- interface between Ba(110) and zircon-type ScPO$_{4}$(100): ML-r²SCAN+rVV10 (remark: this method failed a lab check) interfacial work of separation 0.90 J/m²
- Nb3Sn on Ge(111): ML-r²SCAN with HSE06 band edges (remark: this method failed a lab check) Φ$_{Bn}$ 0.51 eV
- BiScO$_{3}$/CaTi$_{0.5}$Sn$_{0.5}$O$_{3}$ heterojunction grown on Ba$_{0.5}$Sr$_{0.5}$Hf$_{0.25}$Sn$_{0.75}$O$_{3}$(001): an ML model of a dielectric-dependent hybrid with spin–orbit coupling (remark: this method failed a lab check) VBM of BiScO$_{3}$ relative to CaTi$_{0.5}$Sn$_{0.5}$O$_{3}$ 0.99 eV
- Y3MnCo24P18 (Pmmn): ML-r2SCAN meta-GGA bulk modulus B 203 GPa
- amorphous Sb33Ge20Ga14Se33: ML-r²SCAN with HSE06's shift (remark: a learned potential made the glass; this method failed a lab check) estimated Tauc optical gap 0.48 eV
- Ca$_{6}$Mn$_{6}$SiGe$_{6}$C$_{2}$ (Pmmm): ML-r²SCAN+rVV10 plasma frequency 1.89 eV
- Mg7Ni7Rh4O20 (P-1): ML-r²SCAN+U and HSE06 static dielectric constant ε$_{0}$ 10.5
- amorphous Ta0.7P0.3O2.5 on SiGe3: ML-r²SCAN with hybrid band edges (remark: a learned potential made the glass; this method failed a lab check) CBM of Ta$_{0.7}$P$_{0.3}$O$_{2.5}$ relative to SiGe$_{3}$ 1.38 eV
- R-3m KPrO2(0001) on R-3m Ba2NF(0001): ML-r²SCAN+rVV10 (remark: this method failed a lab check) interfacial work of separation 0.32 J/m²
- CaZrGeO$_{5}$ (P-1), Fe atom occupying a Zr lattice site (FeZr): ML-DD-RSH-CAM (remark: further charges may be stable) (+1/0) level relative to the valence band maximum 1.54 eV
- KBrO2 (C2/c): ML-r2SCAN meta-GGA hole eff. mass 2.92 mₑ
- Mg$_{2}$SnBi (P1): ML-r²SCAN+rVV10 plasma frequency 1.06 eV
- MgFeGaO4 (Imma): ML-r²SCAN+U and HSE06 static dielectric constant ε$_{0}$ 12.0
- LiPd$_{2}$Se$_{3}$ (P-3m1), Pd_Li–Li_Pd double antisite, charge: 0: ML-r2SCAN meta-GGA E$_{f}$ (close antisite pair) 0.94 eV
- melt-quenched amorphous Ta-Ti-Si-O (cation ratio Ta:Ti:Si = 63:26:11): ML-r²SCAN+rVV10 (remark: a learned potential made the glass) formation energy E$_{f}$ -3.08 eV per atom
- YZr5Te6 (C2/m), (131) surface: ML-r2SCAN meta-GGA E$_{ad}$ of H using r²SCAN -0.57 eV
- Pmc21 AlInN2(100) [wurtzite (11-20)] on P4/mmm FePt(001), fit 3: ML-r²SCAN+rVV10 (remark: this method failed a lab check) interfacial work of separation 3.33 J/m²
- Cs$_{2}$Pb(O$_{2}$)$_{2}$ (C2/m): ML-HSE06 hybrid DFT estimated band gap 3.25 eV
- Pt(100)/MgCN$_{2}$(01-12) contact: ML-r²SCAN+rVV10 with HSE06 band edges (remark: this method failed a lab check) Φ$_{Bn}$ 3.14 eV
- Sr$_{3}$Si$_{6}$O$_{12}$N$_{2}$ (R-3), (2-1-13) facet: ML-r2SCAN meta-GGA ionization energy 6.10 eV
- Bi$_{2}$ZrO$_{4}$Se (P4/mmm): ML-r2SCAN meta-GGA hole eff. mass 0.62 mₑ
- two-layer CuC$_{3}$NH$_{4}$I slab: ML-r²SCAN+rVV10 (remark: this method failed a lab check) work of adhesion 0.224 J/m²
- Ge$_{2}$ON$_{2}$(010)/trigonal InPO$_{4}$(0001): ML-r²SCAN+rVV10 (remark: this method failed a lab check) interfacial work of separation 2.15 J/m²
- a-B$_{0.7}$La$_{0.3}$S$_{1.5}$–Si interface: ML-r²SCAN with hybrid band edges (remark: a learned potential made the glass; this method failed a lab check) CBM of B$_{0.7}$La$_{0.3}$S$_{1.5}$ relative to Si 1.73 eV
- Sb$_{3}$PTe$_{6}$ (P2$_{1}$/m), (001) facet: ML-r²SCAN+D4 surface energy 0.15 J/m²
- RbNdS$_{2}$(10-11)/RbBr(100) junction, fit 2: ML-r²SCAN+rVV10 with HSE06 band edges (remark: 4f levels left out) VBM of RbNdS$_{2}$ relative to RbBr 1.32 eV
- Sr$_{9}$Cu$_{2}$Zn$_{4}$O$_{14}$ (C2/m), La atom occupying a Sr lattice site (LaSr), Δμ at the growth limit of lowest defect ΔH$_{f}$: ML-r²SCAN with HSE06 band edges (remark: further charges may be stable) formation energy ΔE$_{f}$ with the Fermi level at the center of the bandgap 0.20 eV
- Ge6Te2SeS3 (C2/c): ML-r2SCAN meta-GGA ε$_{inf}$ 24.0
- melt-quenched amorphous Si$_{33.8}$Al$_{3.8}$O$_{41.2}$N$_{21.3}$: ML-r2SCAN meta-GGA (remark: a learned potential made the glass) static k value 5.69
- Pt3Sn(111) on Al2O3(01−12) (corundum structure): ML-r²SCAN+rVV10 (remark: this method failed a lab check) interfacial work of separation 1.22 J/m²
- AlB$_{4}$As$_{4}$N (R3m): ML-r2SCAN meta-GGA ion-clamped dielectric constant (r²SCAN) 9.0
- molybdenum(IV) telluride (R3m), N atom occupying a Te lattice site (NTe): ML-r²SCAN+rVV10 with HSE06 band edges (remark: further charges may be stable) (0/-1) level relative to the valence band maximum 0.40 eV